Rough figures, taken from calculations and perturbed at random.

The energy relative to the main interface site (in place of Si, in the third atomic layer of Si) that approximate r2SCAN assigns to the Si0.75Ge0.25/Si(110) heterostructure with an interfacial Ge or Si atom replaced by C (incorporated dose: 1.19x10^14 at/cm2) (remark: the alloy is an ordered stand-in) is 0.04 eV.
This section concerns Sc in place of Al or Ga at the interface of AlAs on GaAs(001) (1.56×10¹⁴ per cm²), whose energy relative to the main interface site (in place of Ga, in the second atomic layer of GaAs) in approximate r2SCAN is about 0.08 eV.
Next is interstitial H at the Al0.5Ga0.5As/GaAs(001) interface (incorporated dose: 1.56x10^14 at/cm2), where approximate HSE06 puts the energy relative to the main interface site (as an interstitial, in the interface) at about 0.04 eV.
Turning to Be in place of Ge or Si at the interface of Si0.5Ge0.5 on Ge(001) (1.55×10¹⁴ per cm²) (remark: the alloy is an ordered stand-in), the approximate r2SCAN energy relative to the main interface site (in place of Ge, in the sixth atomic layer of Ge) amounts to about -0.06 eV.
When Al in place of Ge or Si at the interface of Ge on Si(110) (1.59×10¹⁴ per cm²) is treated with approximate HSE06, the energy relative to the main interface site (in place of Ge, in the interior of Ge) is 0.0 eV.
The predicted energy relative to the main interface site (as an interstitial, in the interior of GaN) for interstitial H at the Al0.25Ga0.75N/GaN(0001) interface (incorporated dose: 2.85x10^14 at/cm2), using approximate HSE06, is 0.0 eV.
For the energy relative to the main interface site (in place of In, in the second atomic layer of In0.5Al0.5As) for interfacial Ge occupying Al or In lattice sites in the In0.5Al0.5As/InP(001) heterostructure (incorporated dose: 1.43x10^14 at/cm2), the approximate HSE06 value is 0.01 eV.
Approximate HSE06 predicts the energy relative to the main interface site (in place of As, in the interior of Al0.25Ga0.75As) for interfacial As-site S in the Al0.25Ga0.75As/GaAs(001) heterostructure (incorporated dose: 1.56x10^14 at/cm2) to be about -0.04 eV.
Approximate r2SCAN energy relative to the main interface site (in place of As, in the interior of In0.25Ga0.75As) for S in place of As at the interface of In0.25Ga0.75As on GaAs(001) (1.56×10¹⁴ per cm²): -0.05 eV.
Going by approximate r2SCAN, the energy relative to the main interface site (as an interstitial, in the interior of Si) for Br as an interstitial at the interface of Si0.5Ge0.5 on Si(110) (1.19×10¹⁴ per cm²) (remark: another sort of site lies lower; the alloy is an ordered stand-in) should be about 0.2 eV.
Applied to As in place of Si at the interface of GaP on Si(001) (1.69×10¹⁴ per cm²), approximate r2SCAN gives the energy relative to the main interface site (in place of Si, in the seventh atomic layer of Si) as about 0.16 eV.
Based on approximate r2SCAN, the energy relative to the main interface site (in place of Ge, in the interior of Si0.5Ge0.5) for the Si0.5Ge0.5/Si(111) heterostructure with an interfacial Ge or Si atom replaced by N (incorporated dose: 1.95x10^14 at/cm2) (remark: another sort of site lies lower; the alloy is an ordered stand-in) is estimated at about 0.3 eV.
Applied to the Si0.5Ge0.5/Si(001) heterostructure with an interfacial Ge or Si atom replaced by N (incorporated dose: 1.69x10^14 at/cm2) (remark: another sort of site lies lower; the alloy is an ordered stand-in), approximate HSE06 gives the energy relative to the main interface site (in place of Si, in the first atomic layer of Si0.5Ge0.5) as -0.01 eV.
In the case of interfacial Si occupying Ga or In lattice sites in the In0.25Ga0.75As/GaAs(001) heterostructure (incorporated dose: 1.56x10^14 at/cm2), the energy relative to the main interface site (in place of Ga, in the second atomic layer of In0.25Ga0.75As) from approximate r2SCAN is about 0.0 eV.
With approximate r2SCAN, the energy relative to the main interface site (in place of Si, in the second atomic layer of Si0.5Ge0.5) for the Si0.5Ge0.5/Si(110) heterostructure with an interfacial Ge or Si atom replaced by Zn (incorporated dose: 1.19x10^14 at/cm2) (remark: the alloy is an ordered stand-in) is about 0.00 eV.
For the energy relative to the main interface site (as an interstitial, in the interior of Si) of Cl_i at the Si/Si0.75Ge0.25(001) heterointerface (incorporated dose: 1.66x10^14 at/cm2) (remark: the alloy is an ordered stand-in), approximate r2SCAN yields 0.02 eV.
The approximate r2SCAN functional places the energy relative to the main interface site (in place of Ge, in the interior of Si0.25Ge0.75) for P_Ge or P_Si at the Ge/Si0.25Ge0.75(001) heterointerface (incorporated dose: 1.59x10^14 at/cm2) (remark: the alloy is an ordered stand-in) at about 0.02 eV.
Approximate r2SCAN puts the energy relative to the main interface site (in place of Ge, in the third atomic layer of Si0.75Ge0.25) for the Si-on-Si0.75Ge0.25(001) heterojunction with Bi incorporated on an interfacial Ge or Si lattice site (incorporated dose: 1.66x10^14 at/cm2) (remark: the alloy is an ordered stand-in) at 0.00 eV.
